hexagonal Ta₃AlC₂(0001)/hexagonal magnesium(101̄0) interface / ML-r2SCAN+rVV10 (remark: this method failed a lab check) / W_sep: 2.94 J m-2
Fm-3m Ag(110) on I4/mmm VNi3(112) / ML-r2SCAN+rVV10 (remark: this method failed a lab check) / W_sep: 2.80 J m-2
hexagonal aluminum nitride (101̄0)/cubic germanium(111) interface / ML-r2SCAN+rVV10 (remark: this method failed a lab check) / W_sep: 1.74 J m-2
triclinic Te₃SeO₈(001)/monoclinic molybdenum dioxide (100) interface, fit 4 / ML-r2SCAN+rVV10 (remark: this method failed a lab check) / W_sep: 0.78 J m-2
P21/m ZrSe3(001) on F-43m InP(110) / ML-r2SCAN+rVV10 (remark: this method failed a lab check) / W_sep: 0.28 J m-2
I41/amd MoB(001) on I4/mcm CuAl2(211) / ML-r2SCAN+rVV10 (remark: this method failed a lab check) / W_sep: 3.34 J m-2
tetragonal Rb₂CaH₄(001)/zircon-type calcium chromate (100) interface / ML-r2SCAN+rVV10 (remark: this method failed a lab check) / W_sep: 0.38 J m-2
orthorhombic zinc silicon nitride (100)/orthorhombic PtGeSe(010) interface / ML-r2SCAN+rVV10 (remark: this method failed a lab check) / W_sep: 1.09 J m-2
orthorhombic niobium monoboride (010)/orthorhombic Pd₇Se₄(010) interface / ML-r2SCAN+rVV10 (remark: this method failed a lab check) / W_sep: 4.03 J m-2
cubic strontium fluoride (110)/rhombohedral Bi₄Te₃(101̄4) interface / ML-r2SCAN+rVV10 (remark: this method failed a lab check) / W_sep: 0.32 J m-2
cubic lead selenide (111)/orthorhombic Ba₃P₄(110) interface / ML-r2SCAN+rVV10 (remark: this method failed a lab check) / W_sep: 0.78 J m-2
Heusler Co₂MnSn(100)/tetragonal praseodymium oxybromide (001) interface / ML-r2SCAN+rVV10 (remark: this method failed a lab check) / W_sep: 0.57 J m-2
perovskite calcium stannate (010)/CsCl-type YbPd(110) interface / ML-r2SCAN+rVV10 (remark: this method failed a lab check) / W_sep: 2.87 J m-2
cubic lanthanum antimonide (100)/η′-Cu₆Sn₅(001) interface / ML-r2SCAN+rVV10 (remark: this method failed a lab check) / W_sep: 1.24 J m-2
F-43m ZnS(110) on F-43m BeSe(110) / ML-r2SCAN+rVV10 (remark: this method failed a lab check) / W_sep: 0.97 J m-2
tetragonal titanium aluminide (001)/hexagonal aluminum nitride (112̄0) interface / ML-r2SCAN+rVV10 (remark: this method failed a lab check) / W_sep: 3.05 J m-2
orthorhombic scandium monosilicide (010)/cubic indium phosphide (111)B interface / ML-r2SCAN+rVV10 (remark: this method failed a lab check) / W_sep: 1.98 J m-2
corundum-type Mg₄Nb₂O₉(0001)/cubic strontium titanate (100) interface / ML-r2SCAN+rVV10 (remark: this method failed a lab check) / W_sep: 1.70 J m-2
I41/amd Sn(100) on Cmcm YBO3(100) / ML-r2SCAN+rVV10 (remark: this method failed a lab check) / W_sep: 0.73 J m-2
rhombohedral KErS₂(0001)/trigonal calcium metaantimonate (101̄2) interface / ML-r2SCAN+rVV10 (remark: this method failed a lab check) / W_sep: 0.46 J m-2
cubic lithium selenide (111)/tetragonal Ba₂ZrO₄(001) interface / ML-r2SCAN+rVV10 (remark: this method failed a lab check) / W_sep: 0.84 J m-2
cubic potassium selenide (111)/tetragonal Ba₂HfS₄(001) interface / ML-r2SCAN+rVV10 (remark: this method failed a lab check) / W_sep: 0.37 J m-2
cubic carbon(110)/hexagonal perovskite Ba₅Ta₄O₁₅(0001) interface / ML-r2SCAN+rVV10 (remark: this method failed a lab check) / W_sep: 0.40 J m-2
fcc nickel(111)/titanium disilicide (010) (Cmcm) interface, fit 2 / ML-r2SCAN+rVV10 (remark: this method failed a lab check) / W_sep: 4.49 J m-2